{"compound": "Ca16Ge8O23", "space_group": "P-1", "system": "(1-10) surface, from the bulk band edges", "method": "ML-HSE06 hybrid DFT", "ionization energy [eV]": 3.6}
{"compound": "NiZn3Se4", "space_group": "P-43m", "system": "(100) surface, from the bulk band edges", "method": "ML-r2SCAN+rVV10", "ionization energy [eV]": 5.2}
{"compound": "BaCa2As2", "space_group": "P-3m1", "system": "(0001) surface, from the bulk band edges", "method": "ML-r2SCAN+rVV10", "ionization energy [eV]": 3.2}
{"compound": "rhombohedral TeSe₂O₆(011̄8) surface", "space_group": "R3", "system": "from the bulk band edges", "method": "ML-r2SCAN meta-GGA", "ionization energy [eV]": 5.9}